Estimates, from a fitted model

For each compound: ML-estimated thermal conductivity λ [W/(m K)]; ML-estimated temperature of fusion [K]; ML-estimated Debye temperature θ_D [K]; ML-estimated enthalpy of formation [eV/atom]; ML-estimated hardness [HV]
Al₀.₆B₀.₄N: 25.2, 1931, 1054, -1.41, 2199
Yb₂W₄SO₁₄: 3.25, 1443, 319, -2.57, 673
MgSiN2Yb0.02O0.0294S0.0006: 19.1, 2143, 871, -1.42, 1705
K₂Pb(FO)₆: 0.93, 514, 206, -1.40, 125
Sc₀.₆₅Al₀.₃₅N: 8.6, 2376, 799, -1.92, 1834
MgTi₂MoO₈: 2.49, 1625, 506, -2.83, 787
Sc₀.₉₄In₀.₀₆OF: 5.3, 2049, 555, -4.03, 749
Si₃VSb₄ (I4̄2m): 8.0, 915, 256, -0.03, 401